Formula	Symmetry	Functional	Refractive index anisotropy (Δn)
Sr(AsF6)(FeF4)	#62	ML-hybrid DFT (HSE06)	0.017